Machine-learning estimates for real and hypothetical materials (not simulated directly).

We ran ML-r²SCAN on Na2LiMgB6C6 (Cm) and found that its shear modulus is 86 GPa. When GdZr3Te4 (Pm) is calculated with ML-r²SCAN, the predicted band gap is 0.00 eV. We ran ML-r²SCAN on Cd14SnTe16(001) surface (P-42m) and found that its IP is 5.28 eV. When Pb2Dy4HfO12 (P1) is calculated with ML-r²SCAN (remark: 4f levels left out), the predicted band gap is 2.29 eV.